{"compound": "monoclinic Ra2Ti8Be3Zn3O24", "space_group": "P21/c", "system": "Ra_Zn–Zn_Ra double antisite, charge: 0", "method": "ML-r2SCAN", "site-exchange energy for two neighboring atoms [eV]": 3.60}
{"compound": "rhombohedral HgMg4S5", "space_group": "R3m", "system": "Mg_Hg–Hg_Mg double antisite, charge: 0", "method": "ML-r2SCAN+rVV10", "site-exchange energy for two neighboring atoms [eV]": -0.27}
{"compound": "Sn2S2", "space_group": "P63/mmc", "system": "Sn and S on each other's sites, charge: 0", "method": "ML-r2SCAN+rVV10", "site-exchange energy for two neighboring atoms [eV]": 2.65}
{"compound": "hexagonal V4CuGaC2", "space_group": "P-6m2", "system": "Cu_C–C_Cu double antisite, charge: 0", "method": "ML-r2SCAN", "site-exchange energy for two neighboring atoms [eV]": 2.17}
{"compound": "Er2RhGe3", "space_group": "P63/mmc", "system": "Rh and Ge on each other's sites, charge: 0", "method": "ML-r2SCAN", "site-exchange energy for two neighboring atoms [eV]": 1.37}
{"compound": "MnO", "space_group": "P63mc", "system": "Mn and O on each other's sites, charge: 0", "method": "ML-r2SCAN+U", "site-exchange energy for two neighboring atoms [eV]": 9.66}
{"compound": "monoclinic hafnium pyroarsenate (HfAs2O7)", "space_group": "P21", "system": "As_Hf–Hf_As double antisite, charge: 0", "method": "ML-r2SCAN", "site-exchange energy for two neighboring atoms [eV]": 2.62}
{"compound": "orthorhombic La2RhIrGe4", "space_group": "Amm2", "system": "Rh_Ir–Ir_Rh double antisite, charge: 0", "method": "ML-r2SCAN", "site-exchange energy for two neighboring atoms [eV]": -0.08}
{"compound": "CsMoSbO6", "space_group": "Ima2", "system": "Mo and Sb on each other's sites, charge: 0", "method": "ML-r2SCAN", "site-exchange energy for two neighboring atoms [eV]": 1.42}
{"compound": "orthorhombic Pb2In2S5", "space_group": "Cmcm", "system": "S_In–In_S double antisite, charge: 0", "method": "ML-r2SCAN", "site-exchange energy for two neighboring atoms [eV]": 3.02}
{"compound": "cubic Al3FeO6", "space_group": "Pa-3", "system": "Al_Fe–Fe_Al double antisite, charge: 0", "method": "ML-r2SCAN", "site-exchange energy for two neighboring atoms [eV]": 0.20}
{"compound": "tetragonal Na2V5Si4B3O24", "space_group": "I41/a", "system": "paired B-on-V and V-on-B antisites, charge: 0", "method": "ML-r2SCAN", "site-exchange energy for two neighboring atoms [eV]": 2.29}